Surrogate-model predictions

{"formula": "α-Al2O3", "case": "one Li atom in place of a host Al atom as a nearest neighbour of the F_i defect", "xc": "ML-HSE06", "remark": "shallow levels aren't counted", "-2/-3 ionization level above the VBM [eV]": 3.09}
{"formula": "4H-SiC", "sg": "P63mc", "case": "nearest-neighbour pair of Be at an interstitial site and Cl on the C sublattice", "xc": "ML-predicted HSE06", "remark": "shallow levels aren't counted", "E(+3/+2) − E_VBM [eV]": 1.59}
{"formula": "monoclinic HfO2", "case": "B substituting for Hf next to the N-on-O substitution", "xc": "estimated HSE06", "remark": "shallow levels aren't counted", "ε(-2/-3) above the valence band maximum [eV]": 5.59}